Calculated results with some random noise added

compound; system; functional; -1/-2 level, VBM-referenced [eV]
monoclinic HfO2; Si on Hf's site next to a vacancy of O; approximate HSE06; 5.02